LaNi4Pd8 [I4/mmm] was studied in ML-r2SCAN, where its shear modulus equals 51 GPa.
amorphous Al61Ge26Si13 oxide was studied in ML-r²SCAN+rVV10 (remark: a learned potential made the glass), where its formation energy equals -2.7 eV/atom.
Within ML-r²SCAN with hybrid band edges, GaN with an amorphous Mg0.6Hf0.4O1.4 overlayer (remark: a learned potential made the glass; this method failed a lab check) is found to have an electron barrier of 1.6 eV.
A lead self-interstitial (Pb_i) in tetragonal Pb9O4Br10 [P4/n, #85] was studied in ML-r²SCAN with HSE06 band edges (remark: further charges may be stable), where its transition level above valence band (+1/0) equals 2.7 eV.
Within ML-r2SCAN, a Re3Ag/amorphous HfO2 stack (remark: a learned potential made the glass; this method failed a lab check) is found to have an effective work function of 4.0 eV.
monoclinic NbSe3(001) on a tetragonal BaSe3(001) substrate was studied in ML-r²SCAN+rVV10 (remark: this method failed a lab check), where its work of separation equals 0.3 J/m².
rhombohedral Hf3TiZn3Ge2O4 [R-3m, #166] was studied in ML-r²SCAN, from the Fermi surface, where its mean plasma frequency equals 3.2 eV.
La8P3Se5 [R-3m] was studied in ML-HSE06, where its estimated band gap equals 0.0 eV.
triclinic Pd72CuGa23 [P1, #1] was studied in ML-r2SCAN, where its estimated band gap equals 0.0 eV.
Bromine on the sulfur site (BrS) in orthorhombic WS2Br2 [Pmc2_1, #26] was studied in ML-HSE06 (remark: further charges may be stable), where its transition level above valence band (+1/0) equals 1.1 eV.
The Be–Ga antisite pair in rhombohedral CuBe3GaO5 [R3m, #160] (charge: 0) was studied in ML-r2SCAN, where its energy to exchange two nearby atoms equals 0.3 eV.
Within ML-r2SCAN, AlGaN2(000-1) covered by CaAu5 is found to have an interface energy of 1.1 J/m².
orthorhombic BaLaAgSe3 [Cmcm, #63] was studied in ML-r²SCAN and r²SCAN+rVV10, where its electronic permittivity equals 6.4.
A neutral selenium monovacancy (VSe) in cubic TlLaTeSe [F-43m, #216] (Se-rich) was studied in ML-r²SCAN+rVV10, where its formation energy equals 4.5 eV.
Oxygen replacing nitrogen (ON) in cubic AlN (aluminum nitride) [F-43m, #216] (in the growth that favours it most) was studied in ML-r²SCAN with HSE06 band edges (remark: further charges may be stable), where its formation energy with Fermi level in mid gap equals -0.8 eV.
The (100) surface plane of monoclinic CeO2 (cerium(IV) oxide) [C2/m, #12] was studied in ML-r2SCAN, where its ionization potential equals 6.6 eV.
Fe9Co3B8 [Immm] was studied in ML-r2SCAN, where its plasma frequency equals 3.2 eV.
Within ML-HSE06, a monoclinic GdTi2RuO8(111) slab [P2/m, #10] (from the bulk band edges) is found to have an ionization potential of 7.5 eV.
Within ML-r2SCAN, monoclinic Ca3AgGe3BAs2O19 [P2_1/c, #14] is found to have a bulk modulus of 113 GPa.
Within ML-r2SCAN, tetragonal SrY2PtN [I4mm, #107] is found to have a bulk modulus of 76 GPa.
Within ML-r2SCAN, rhombohedral Li8PuO6 [R-3, #148] is found to have a mean electron effective mass of 24 electron masses.
amorphous In–Nb–Sr–O (15.6 at.% In, 13.1 at.% Nb, 7.6 at.% Sr and 63.7 at.% O) was studied in ML-r²SCAN+rVV10 (remark: a learned potential made the glass), where its Young's modulus equals 80 GPa.
a tetragonal RaHfN2(001) slab [P4/nmm, #129] (from the bulk band edges) was studied in ML-r2SCAN, where its ionization potential equals 2.0 eV.
Within ML-r²SCAN+rVV10, monoclinic K3Ge2MoSe2S8 [C2, #5] is found to have a hole mass of 6 m_e.